Throughout this document, values are a machine-learned model's estimates of what the named functional would produce, not calculations or measurements. Some random noise has been added.

Entry for the Mo(110)/HfO2(001) (tetragonal zirconia structure) stack with 1.1e15 H atoms per square centimetre between the layers (remark: this method failed a lab check: a work of adhesion's change between two substrates): ML-predicted r2SCAN+rVV10 film-substrate work of separation (including relaxation, with the impurity remaining on the surface where it is more stable) = 1.0 J/m².
In ML-predicted r2SCAN, the relaxed separation work (lower of the values for leaving the impurity on the film or on the substrate) associated with Au(001) on rock salt-type NaCl(110) with 3/4 ML of Mn between them (remark: not checked against measurements) is 0.43 J/m².
Question: For Au(111) on Pd-ended PdCoO2(0001) (delafossite structure) with S at a coverage of 0.14 ML between them (remark: this method has passed no lab check, and failed one on pairs that react), what is the work of separation after relaxation in ML-predicted r2SCAN+rVV10? Answer: 2.13 J/m².
What does ML-predicted r2SCAN+rVV10 give for the relaxed separation work (lower of the values for leaving the impurity on the film or on the substrate) of a layer of Ni(111) on a substrate of Al2O3(11-20) (corundum structure) with H at an areal density of 8.4 nm^-2 sandwiched between them (remark: this method failed a lab check: a work of adhesion's change between two substrates)? about 0.8 J/m2.
For the relaxed work of separation (cost per unit area of detaching the film, with the impurity on the more favourable face) of an interface holding 10.8 atoms of Ti per square nanometre between Sn(100) and C40-type TaSi2(10-11) (remark: not checked against measurements), ML-predicted r2SCAN yields 2.9 J/m².
According to ML-predicted r2SCAN+rVV10, the impurity-modified work of separation for Cu(111) in contact with MnP-type NiGe(111) across an interface containing 9.8e14 atoms/cm² of Cr (remark: this method has passed no lab check, and failed one on pairs that react) equals 3.26 J/m².
Next is the Au(111)/Re-ended ReB2(0001) (rhenium diboride structure) stack with 11.8 F atoms per square nanometre between the layers (remark: not checked against measurements), where ML-predicted r2SCAN puts the relaxed separation energy per unit area at 0.08 J/m².
The table lists the ML-predicted r2SCAN interfacial work of separation (both surfaces relaxed, impurity retained by the one that binds it more strongly) for Ir(111) on Pd2Si(0001) (Fe2P structure) with 8.3 atoms/nm² of C between them (remark: not checked against measurements) as 2.16 J/m2.
In ML-predicted r2SCAN+rVV10, the work of separation (relaxed separated slabs minus the joined interface, per unit area, with the impurity on its preferred side) associated with a film of Mo(110) on V-ended cubic perovskite-type SrVO3(001) with Cr at 5.7 atoms per nm² at the interface (remark: this method has passed no lab check, and failed one on pairs that react) is 3.4 J/m².
Evaluating the relaxed work of adhesion for Ce(111) deposited over a sheet density of 2.2e14 Zr atoms per cm² on TiSi2(111) (C54 structure) (remark: this method has passed no lab check, and failed one on pairs that react) with ML-predicted r2SCAN+rVV10 gives 2.61 J/m2.
The ML-predicted r2SCAN+rVV10 number for the relaxed work of separation of a layer of Ag(111) on a substrate of rutile-type OsO2(101) with Al at an areal density of 5.1 nm^-2 sandwiched between them (remark: this method has passed no lab check, and failed one on pairs that react) is 1.47 J/m2.
Density functional theory with ML-predicted r2SCAN+rVV10 puts the relaxed work of separation for a layer of Co(0001) on a substrate of Ta-ended tungsten carbide-type TaN(10-11) with O at 1/3 monolayer coverage sandwiched between them (remark: this method has passed no lab check, and failed one on pairs that react) at 1.5 J/m².
This section concerns the In(101)/Sr-ended cubic perovskite-type SrVO3(001) stack with 1.12 ML of S between the layers (remark: this method has passed no lab check, and failed one on pairs that react), whose relaxed separation work in ML-predicted r2SCAN+rVV10 is 1.1 J/m2.
The entry for the AgMg(110)/bixbyite-type In2O3(110) interface with Ti at a coverage of 0.61 ML (remark: not checked against measurements) records the ML-predicted r2SCAN relaxed work of separation as 0.9 J/m².
